Rough figures, taken from calculations and perturbed at random

* wurtzite AlN, H–N complex (Hᵢ–Nᵢ): approximate HSE06 E_bind for Hᵢ• + Nᵢ• → (Hᵢ–Nᵢ)•• (positive if bound) -0.89 eV
* monoclinic HfO₂, N–Si complex (N_O–Si_Hf): approximate HSE06 E_bind for N_O′ + Si_Hf× → (N_O–Si_Hf)′ (positive if bound) 0.15 eV
* HfSiO4 (I41/amd), Al on Si's site next to B on Si's site: approximate HSE06 (remark: Al_Si–B_Si can rearrange into a lower defect) E_bind for Al_Si′ + B_Si• → (Al_Si–B_Si)× (positive if bound) 0.73 eV
* rhombohedral AlLaO₃, vacancy–H complex (v_La–Hᵢ): approximate HSE06 (remark: the host may rearrange around v_La–H_i(+2); a lower state of v_La–H_i(+2) may be missing) E_bind for v_La• + Hᵢ• → (v_La–Hᵢ)•• (positive if bound) 1.85 eV
* α-Al2O3 (R-3c), C on Al's site next to a vacancy of O: approximate HSE06 (remark: C_Al–v_O can rearrange into a lower defect) E_bind for neutral pair from neutral constituents (positive if bound) 2.28 eV
* 3C-SiC (F4̄3m), vacancy–H complex (v_Si–Hᵢ): approximate HSE06 (remark: v_Si–H_i can rearrange into a lower defect; v_Si can rearrange into a lower defect) E_bind for v_Si′ + Hᵢ• → (v_Si–Hᵢ)× (positive if bound) 3.82 eV
* monoclinic ZrO2 (P21/c), Ta on Zr's site next to a vacancy of O: approximate HSE06 E_bind for Ta_Zr• + v_O× → (Ta_Zr–v_O)• (positive if bound) 0.4 eV
* wurtzite BeO (P63mc), F on O's site next to a vacancy of O: approximate HSE06 E_bind for neutral pair from neutral constituents (positive if bound) 1.24 eV
* 2H-WS₂ (P6₃/mmc), tungsten divacancy (v_W–v_W): approximate HSE06 (remark: v_W–v_W(-3) may not be converged; v_W(-3) may not be converged) E_bind for EF at the CBM (positive if bound) 0.31 eV
* rock salt MgO, Al–Al complex (Al_Mg–Al_Mg): approximate HSE06 E_bind for neutral pair from neutral constituents (positive if bound) -0.5 eV
* hexagonal GaN, Ca–Sc complex (Ca_Ga–Sc_Ga): approximate HSE06 E_bind for Ca_Ga× + Sc_Ga× → (Ca_Ga–Sc_Ga)× (positive if bound) 0.17 eV
* cubic Sc2O3 (Ia-3), N on O's site next to N on O's site: approximate HSE06 E_bind for N_O× + N_O•• → (N_O–N_O)•• (positive if bound) 3.82 eV